These calculated values have been blurred a little, so none is exact.

Property: E_seg (relative to bulk Si0.75Ge0.25); system: the Si-on-Si0.75Ge0.25(001) heterojunction with Zn incorporated on an interfacial Ge or Si lattice site (1.66×10¹⁴ per cm²) (remark: the alloy is an ordered stand-in); approximate hybrid DFT (HSE06) value: about -0.05 eV.
The complex binding energy (positive = bound) for neutral pair from neutral constituents that approximate hybrid DFT (HSE06) assigns to the sulfur–lithium complex (S_{O}–Li_{i}) in α-quartz SiO2 (remark: the host may rearrange around S_O–Li_i(0)) is -0.2 eV.
In the case of diffusion of interstitial chlorine in zincblende GaAs (F-43m, No. 216, singly positive), the migration barrier in all three dimensions from approximate DFT (r2SCAN) is 1.03 eV.
The table lists the approximate DFT (r2SCAN) shift of the VBO and CBO (Al0.25Ga0.75As − GaAs) for N_As at the Al0.25Ga0.75As/GaAs(001) interface (0.78×10¹⁴ per cm²) as 0.0 eV.
For the beryllium–phosphorus complex (Be_{Ga}–P_{N}) in hexagonal GaN (remark: Be_Ga–P_N can rearrange into a lower defect), the approximate hybrid DFT (HSE06) complex binding energy (positive = bound) for neutral pair from neutral constituents is about 1.21 eV.
Next is the sulfur–vacancy pair moving on the oxygen sublattice in monoclinic ZrO2 (P21/c, No. 14, net charge 0) (remark: In HSE06, in the smaller cell, the end of a hop relaxed to below the form that HSE06's barrier counts from, so that barrier may be too low by about 0.1 eV), where approximate DFT (r2SCAN) puts the upper-bound estimate of the (1 0 0) in-plane migration energy barrier at about 2.7 eV.
The VBM of Si0.5Ge0.5 relative to Ge that approximate DFT (r2SCAN) assigns to the Si0.5Ge0.5-on-Ge(001) heterojunction (remark: the alloy is an ordered stand-in) is about 0.0 eV.
At the approximate r2SCAN+rVV10 with HSE06 band edges level, the CBM of the film relative to the substrate for the monoclinic Ga2O3(100)/Na2PtO2(001) interface is -1.99 eV.
